Calculated results with some random noise added

Within approximate HSE06, F on O's site next to Si on Y's site in cubic Y2O3 [Ia-3] is found to have a (-1/-2) CTL above the VBM of 5.23 eV.
The La-Sc pair (La(Zr)–Sc(Zr)) in monoclinic zirconia was studied in approximate HSE06, where its E_b (energy released on pairing) for (La(Zr)-Sc(Zr))⁻² formed from La(Zr)⁻¹ + Sc(Zr)⁻¹ equals 0.22 eV.
The Be-Te pair (Be(Al)–Te(As)) in B3 aluminum arsenide was studied in approximate HSE06, where its E_b (energy released on pairing) for (Be(Al)-Te(As))⁰ formed from Be(Al)⁻¹ + Te(As)⁺¹ equals 1.06 eV.
The Mg-Nb pair (Mg(Ti)–Nb(Ti)) in anatase titanium dioxide was studied in approximate HSE06 (remark: the host may rearrange around Mg_Ti–Nb_Ti(+2); the host may rearrange around Mg_Ti(+1)), where its E_b (energy released on pairing) for (Mg(Ti)-Nb(Ti))⁺² formed from Mg(Ti)⁺¹ + Nb(Ti)⁺¹ equals 0.37 eV.